Machine-learning estimates, not calculations

AgInS₂(101) (I-42d) grown on AcOBr(001) (P4/nmm) by ML-r2SCAN+rVV10 → interfacial work of separation 0.24 J/m²
Sb(0001) on C-terminated antiperovskite-type Ti₃AlC(111) by ML-r2SCAN+rVV10 (remark: this method has passed no lab check, and failed one on pairs that react) → interfacial work of separation 1.29 J/m²
Ag(111) (Fm-3m) grown on Rh(100) (Fm-3m) by ML-r2SCAN+rVV10 → interfacial work of separation 3.29 J/m²
P4/mmm CoPt(100) on Pm-3m Sr3BiN(110) by ML-r2SCAN+rVV10 (remark: this method failed a lab check: work of separation) → interfacial work of separation 1.58 J/m²